Wherever a method is named below, the value is a machine-learned estimate of what it would give, not a calculation or measurement. Some random noise has been added.

According to ML-estimated r2SCAN, the relaxed interfacial work of separation for Sb(0001) on fluorite-type CoSi2(110) with H at 1.14 monolayer coverage between them (remark: not checked against measurements) equals 0.6 J/m².
The ML-estimated r2SCAN number for the work of separation after relaxation of the interface between Ru(0001) and TaB(111) (CrB structure) containing 8.2e14 atoms/cm² of F (remark: not checked against measurements) is 0.5 J/m².
The value we adopt for the ML-estimated r2SCAN work of adhesion (energy per area to part the interface into relaxed surfaces, leaving the impurity where the energy is lower) of Sn(100) on B-ended ScB2(11-21) (aluminium diboride structure) with 12.4 atoms of Zr per square nanometre between them (remark: not checked against measurements) is about 2.69 J/m2.
For a film of Pt(111) on GeO2(110) (rutile structure) with S at 0.17 monolayer coverage at the interface (remark: this method failed a lab check: a work of adhesion's change between two substrates), the work of separation after relaxation expected from ML-estimated r2SCAN+rVV10 is about 0.9 J/m².
Checked the ML-estimated r2SCAN work of separation (relaxed, with the impurity staying on whichever surface gives the lower energy) for Sn(100) on molybdenum disilicide-type WSi2(001) with Cl at a dose of 1.3e15 cm^-2 where the two meet (remark: not checked against measurements) and got about 0.4 J/m².
Property: work of separation (relaxed separated slabs minus the joined interface, per unit area, with the impurity on its preferred side); system: Ag(111) deposited over B at 0.42 monolayer coverage on LaOBr(001) (matlockite structure) (remark: not checked against measurements); ML-estimated r2SCAN value: 0.0 J/m².
Applied to NiAl(110) deposited over 6.2e14 Al atoms per square centimetre on γ-LiAlO2-type LiAlO2(100) (remark: not checked against measurements), ML-estimated r2SCAN gives the relaxed work of separation as 0.53 J/m2.
